Predictions of a model fitted to DFT (not calculations)

Crystal; Symmetry; Case; Functional; Remark; Result
ordered In0.25Al1.75O3; #1; In self-interstitial, at the chemical potential limit most favorable to the defect; ML-r2SCAN with HSE06 band edges; further charges may be stable; formation energy with Fermi level in mid gap 5.83 eV
GaAs0.375Sb0.625/AlAs0.25Sb0.75 heterojunction, pseudomorphic on InAs(001); -; -; ML-HSE06+SOC; this method failed a lab check; electron barrier from the first layer into the second 0.65 eV
hafnium manganese fluoride (HfMnF6); #225; -; ML-r²SCAN; -; electron effective mass 0.67 m_e
Ge2TeSe4; I4/m; -; ML-r2SCAN+rVV10; -; hole mass 0.90 m_e
Sr2AsF; #141; As on the F site; ML-r2SCAN with HSE06 band edges; further charges may be stable; transition level above valence band (0/-1) 1.30 eV
strontium bismuth zirconium oxide (SrBi2ZrO6); #146; absolute temperature 300 K; ML-r²SCAN; -; isotopically pure lattice thermal conductivity 1.57 W/(m K)
Ca-Ni-Cu-Al compound Ca3NiCu2Al6; #166; -; ML-r²SCAN; -; shear modulus 55 GPa
Ta-V-Ga compound Ta5V4Ga; #123; -; ML-r²SCAN; -; bulk modulus 171 GPa